## SrWF6 (space group No. 148)
ML-r2SCAN+U results
remark: without LO-TO splitting
highest optical phonon frequency at Γ: 619 cm-1

## BaMnGe3O9 (space group No. 188)
ML-r2SCAN+U results
remark: without LO-TO splitting
highest optical phonon frequency at Γ: 906 cm-1